Estimates, from a fitted model

# ML-estimated static dielectric constant; ML-estimated enthalpy of formation [eV/atom]
NaBaPO$_4$ 10.4, -2.99
InSClO$_3$ 8.3, -1.43
SrZr0.99Cr0.01O3 35.1, -3.66
Ba$_2$Tb$_{0.8}$Ce$_{0.018}$Nd$_{0.2}$NbO$_{6.036}$ 42.0, -3.40
SrBrCl 8.2, -2.71
Ca$_5$Ta$_2$Nb$_2$O$_{15}$ 34.0, -3.27
AsClO 9.9, -1.09
Zn$_{1.4}$Mn$_{1.6}$O$_4$ 13.2, -1.94
Co$_2$O$_3$ (dicobalt trioxide) 12.6, -1.27
CsSmNb$_2$O$_7$ 59, -3.08
Gd$_{0.6}$Fe$_{0.4}$N 24.1, -1.18
H$_2$CIO$_4$ 5.8, -0.84
BaCaMo$_2$O$_8$ 9.8, -2.67
K$_4$Zr$_2$Si$_3$O$_{12}$ 11.0, -3.14
Ba2MgN2 (I4/mmm) 29.6, -0.69
YBa2PrCu2O7 23.0, -2.68
La$_{0.5}$Ca$_{0.5}$VO$_3$ 29.2, -3.14
Na$_2$RuS$_3$ 12.0, -0.86
Sr1.812H2.618Br0.7I0.3 9.6, -1.13
YbScO$_3$ 23.1, -3.84
EuO6SnTa 20.7, -2.94
Ba$_2$LaNbNiS$_7$ 19.2, -1.74
H2HfO3 15.0, -2.44
KNdTa$_2$O$_7$ 41.4, -3.20